{"compound": "amorphous (Nb2O5)0.56(La2O3)0.44", "method": "ML-r2SCAN with HSE06's shift", "remark": "a learned potential made the glass; this method failed a lab check", "estimated Tauc gap [eV]": 4.56}
{"compound": "amorphous (La2O3)0.62(Al2O3)0.231(ZrO2)0.148", "method": "ML-r2SCAN with HSE06's shift", "remark": "a learned potential made the glass; this method failed a lab check", "estimated Tauc gap [eV]": 5.27}
{"compound": "amorphous Y77Nb23 oxynitride with 44% N", "method": "ML-r2SCAN with HSE06's shift", "remark": "a learned potential made the glass; this method failed a lab check", "estimated Tauc gap [eV]": 3.21}
{"compound": "amorphous Si81Hf19 oxynitride with 35% N", "method": "ML-r2SCAN with HSE06's shift", "remark": "a learned potential made the glass; this method failed a lab check", "estimated Tauc gap [eV]": 4.45}
{"compound": "amorphous Ta13Se87", "method": "ML-r2SCAN with HSE06's shift", "remark": "a learned potential made the glass; this method failed a lab check", "estimated Tauc gap [eV]": 1.43}
{"compound": "amorphous Sn39Ga23Se9S29", "method": "ML-r2SCAN with HSE06's shift", "remark": "a learned potential made the glass; this method failed a lab check", "estimated Tauc gap [eV]": 0.52}
{"compound": "amorphous (Al2O3)0.302(SrO)0.561(La2O3)0.137", "method": "ML-r2SCAN with HSE06's shift", "remark": "a learned potential made the glass; this method failed a lab check", "estimated Tauc gap [eV]": 5.21}
{"compound": "amorphous Sn4As19Te18Se59", "method": "ML-r2SCAN with HSE06's shift", "remark": "a learned potential made the glass; this method failed a lab check", "estimated Tauc gap [eV]": 1.12}
{"compound": "amorphous (Nb2O5)0.312(Al2O3)0.288(MgO)0.24(HfO2)0.16", "method": "ML-r2SCAN with HSE06's shift", "remark": "a learned potential made the glass; this method failed a lab check", "estimated Tauc gap [eV]": 4.44}
{"compound": "amorphous Ag20Ge34P14Se32", "method": "ML-r2SCAN with HSE06's shift", "remark": "a learned potential made the glass; this method failed a lab check", "estimated Tauc gap [eV]": 0.48}
{"compound": "amorphous Hf48Zn38Ba14 oxynitride with 49% N", "method": "ML-r2SCAN with HSE06's shift", "remark": "a learned potential made the glass; this method failed a lab check", "estimated Tauc gap [eV]": 2.98}
{"compound": "amorphous (ZrO2)0.47(MgO)0.28(HfO2)0.25", "method": "ML-r2SCAN with HSE06's shift", "remark": "a learned potential made the glass; this method failed a lab check", "estimated Tauc gap [eV]": 5.32}